Surrogate-model predictions

Compound & Functional & Remark & Work of separation [J/m²] \\
\hline
Pm-3n Mo$_{3}$Ge(111) deposited on R-3m BaNiF$_{6}$(11-20) & ML-r2SCAN+rVV10 & this method failed a lab check: work of separation & 3.21 \\
Fd-3m Pd$_{13}$Te$_{3}$(100) deposited on I4$_{1}$/amd Mo$_{2}$N(001) & ML-r2SCAN+rVV10 & - & 3.04 \\